Within ML-r2SCAN+rVV10, a Pd(111) contact to GaSe monolayer is found to have an unrelaxed separation energy per unit area of 1.13 J m-2.
P6/mmm La10Si8O3(10-10) on P63/mmc SrAgP(10-10) was studied in ML-r2SCAN+rVV10 (remark: this method failed a lab check), where its ideal work of separation (W_sep) equals 1.32 J m-2.
V3CGe in Cmcm was studied in ML-DFT-PBEsol, where its heat of formation equals -0.55 eV per atom.
Within ML-hybrid DFT (HSE06), a Mo2Zn2Ca3SrO12(001) slab in #12 (from the bulk band edges) is found to have a VBM depth below vacuum of 5.80 eV.
Within ML-r2SCAN+U, a Mo2HfO6(001) slab in #12 (from the bulk band edges) is found to have a VBM depth below vacuum of 5.27 eV.
Within ML-r2SCAN with HSE06 band edges, a ScGa contact on F-terminated diamond(111) (remark: this method failed a lab check) is found to have a Φ_Bn of 0.39 eV.
Y3GeTe2 in I4/mmm was studied in ML-hybrid DFT (HSE06), where its estimated E_g equals 0.00 eV.
Within ML-r2SCAN with HSE06 band edges, a CaGe2 contact on diamond(001) (remark: this method failed a lab check) is found to have a Φ_Bn of 4.49 eV.
BaTiO3/NaSbO3 on SrZr0.5Ti0.5O3(001) was studied in an ML model of a dielectric-dependent hybrid with spin–orbit coupling (remark: this method failed a lab check), where its conduction-band offset (second layer minus the first layer) equals -1.18 eV.
Within ML-r2SCAN+rVV10, AlCs3Ge2Te2S3 in #2 is found to have an average lattice thermal conductivity κ_L at 300 K without isotope scattering (Boltzmann transport equation, r2SCAN) of 0.41 W/m-K.
a SrSnxTi1−xO3 (x = 0.75)/LaScxLu1−xO3 (x = 0.75) heterostructure, pseudomorphic on Ba0.5Pb0.5HfO3(001) was studied in an ML model of a dielectric-dependent hybrid with spin–orbit coupling (remark: this method failed a lab check), where its valence-band offset (first layer minus the second layer) equals -0.47 eV.
SrZn2SiS4 in Pca21 was studied in ML-r2SCAN+rVV10, where its m_e* equals 0.61 m₀.
Within ML-hybrid DFT (HSE06), a Na2F5(10-2) slab in #2 (from the bulk band edges) is found to have a VBM depth below vacuum of 9.68 eV.
Within ML-r2SCAN and r2SCAN+rVV10, Cu2Tl3Te3F9 in #156 is found to have a total (electronic + ionic) dielectric constant of 19.5.
a Ta9SbTe6As2Se12(100) slab in #6 was studied in ML-r2SCAN+rVV10, where its specific surface energy equals 0.15 J m-2.
Within ML-r2SCAN+rVV10, Sr(001) on WSi-ended W5Si3(110) (W5Si3 structure) (remark: this method failed a lab check) is found to have a separation work of 2.05 J m-2.